Values estimated by a neural network for real and hypothetical materials

We ran ML-r2SCAN meta-GGA on Ni3Au2In4 (C2/m) and found that its minimum unscreened plasma energy over polarizations is 4.29 eV.

When Mn13Si3 (P4mm) is calculated with ML-r2SCAN meta-GGA, the minimum unscreened plasma energy over polarizations is 1.74 eV.

We ran ML-r2SCAN meta-GGA on LaCuGa2O (Imm2) and found that its minimum unscreened plasma energy over polarizations is 2.57 eV.

We ran ML-r2SCAN meta-GGA on ErBeGa (P-62m) and found that its minimum unscreened plasma energy over polarizations is 1.73 eV.

We ran ML-r2SCAN meta-GGA on YCd2Ag3 (P4/mmm) and found that its minimum unscreened plasma energy over polarizations is 5.31 eV.

We ran ML-r2SCAN meta-GGA on LaRhPdSn2 (P4/nmm) and found that its minimum unscreened plasma energy over polarizations is 2.80 eV.

We ran ML-r2SCAN meta-GGA on Pt2PdSi (Fmmm) and found that its minimum unscreened plasma energy over polarizations is 2.20 eV.

When Pd8Rh2Te (C2/m) is calculated with ML-r2SCAN meta-GGA, the minimum unscreened plasma energy over polarizations is 3.18 eV.

When BaRhZn (I-4m2) is calculated with ML-r2SCAN meta-GGA, the minimum unscreened plasma energy over polarizations is 2.50 eV.

We ran ML-r2SCAN meta-GGA on Ca2IrNi3Sb4 (P-4m2) and found that its minimum unscreened plasma energy over polarizations is 2.89 eV.

We ran ML-r2SCAN meta-GGA on Sc4RuAu (C2/c) and found that its minimum unscreened plasma energy over polarizations is 1.74 eV.

We ran ML-r2SCAN meta-GGA on Hf3Zn4Ga4 (Immm) and found that its minimum unscreened plasma energy over polarizations is 3.27 eV.

When BaY2Ag2 (P4/mbm) is calculated with ML-r2SCAN meta-GGA, the minimum unscreened plasma energy over polarizations is 2.28 eV.

We ran ML-r2SCAN meta-GGA on Sc3Zr2Ag (P4/mmm) and found that its minimum unscreened plasma energy over polarizations is 2.43 eV.

When Cu2IrSb6 (P-31m) is calculated with ML-r2SCAN meta-GGA, the minimum unscreened plasma energy over polarizations is 3.59 eV.

When Sr2Cu2Mg (C2/c) is calculated with ML-r2SCAN meta-GGA, the minimum unscreened plasma energy over polarizations is 3.00 eV.

We ran ML-r2SCAN meta-GGA on Co5Se8 (F-43m) and found that its minimum unscreened plasma energy over polarizations is 1.50 eV.

We ran ML-r2SCAN meta-GGA on Ga6ZnSb (C2/m) and found that its minimum unscreened plasma energy over polarizations is 6.41 eV.

We ran ML-r2SCAN meta-GGA on BaMg4AgIn2 (R-3m) and found that its minimum unscreened plasma energy over polarizations is 2.63 eV.

When Y2InSi (P2_1/m) is calculated with ML-r2SCAN meta-GGA, the minimum unscreened plasma energy over polarizations is 1.83 eV.

We ran ML-r2SCAN meta-GGA on Mg3Al8In (P3m1) and found that its minimum unscreened plasma energy over polarizations is 6.58 eV.

We ran ML-r2SCAN+rVV10 on CsSc9Te12 (P4/mbm) and found that its minimum unscreened plasma energy over polarizations is 0.63 eV.

When Hf3Nb8V3Sn3Mo6 (Cmmm) is calculated with ML-r2SCAN meta-GGA, the minimum unscreened plasma energy over polarizations is 2.55 eV.

When Mn3Au (P4/mmm) is calculated with ML-r2SCAN meta-GGA, the minimum unscreened plasma energy over polarizations is 4.04 eV.